Machine-learning estimates for known or invented materials (not simulated directly).

We ran ML-DFT-HSE06 on selenium on the cadmium site in cadmium selenogallate (CdGa2Se4) in I-4, tetragonal (remark: further charges may be stable) and found that its E(0/-1) - E_VBM is 1.78 eV.
When pyrochlore dysprosium dititanate is calculated with ML-DFT-r2SCAN, the modulus of rigidity (G) is 113 GPa.